ML-r2SCAN predicts that Y solute in hcp Co at 850 K has a Gibbs energy of GB segregation of -1.35 eV.
ML-r2SCAN predicts that F in Ni at 500 K has a Gibbs energy of GB segregation of -1.47 eV.
ML-r2SCAN gives Sc in Al at 500 K a Gibbs energy of GB segregation of -0.38 eV.
ML-r2SCAN gives yttrium in silver at 500 K a Gibbs energy of GB segregation of -0.43 eV.
ML-r2SCAN predicts that palladium in ruthenium at 800 K has a Gibbs energy of GB segregation of -0.38 eV.
ML-r2SCAN predicts that mercury in silver at 750 K has a Gibbs energy of GB segregation of -0.13 eV.
ML-r2SCAN predicts that O in Al at 550 K has a Gibbs energy of GB segregation of -0.33 eV.
ML-r2SCAN predicts that gallium in gold at 600 K has a Gibbs energy of GB segregation of -0.29 eV.
ML-r2SCAN predicts that zinc in silver at 800 K has a Gibbs energy of GB segregation of -0.14 eV.
ML-r2SCAN gives cadmium in cobalt at 550 K a Gibbs energy of GB segregation of -0.68 eV.
ML-r2SCAN predicts that chromium in rhodium at 800 K has a Gibbs energy of GB segregation of -0.11 eV.
ML-r2SCAN gives niobium in nickel at 450 K a Gibbs energy of GB segregation of -0.62 eV.
ML-r2SCAN gives beryllium in rhodium at 600 K a Gibbs energy of GB segregation of -0.59 eV.
ML-r2SCAN gives nitrogen in tantalum at 650 K a Gibbs energy of GB segregation of -1.28 eV.
ML-r2SCAN predicts that phosphorus in palladium at 600 K has a Gibbs energy of GB segregation of -1.29 eV.
ML-r2SCAN gives carbon in nickel at 700 K a Gibbs energy of GB segregation of -0.80 eV.